formula; space group; system; functional; remark; result
Cu2O(AsO3)F; Fdd2; (010) surface; ML-r2SCAN+rVV10; -; surface energy 0.78 J/m2
TiMo₇; R3̄m; (0001) facet; ML-r2SCAN; -; surface energy 3.24 J/m2
Ga₀.₈₇₅Al₀.₁₂₅As/Ga₀.₈₁₂₅Al₀.₁₈₇₅As on In₀.₄₃₇₅Ga₀.₅₆₂₅P(001); -; -; ML-HSE06 + SOC; this method failed a lab check; electron barrier from the first layer into the second 0.05 eV
Rb2CrCoGe2Bi2O13; P212121; (101) surface, from the bulk band edges; ML-HSE06; -; ionization potential 6.41 eV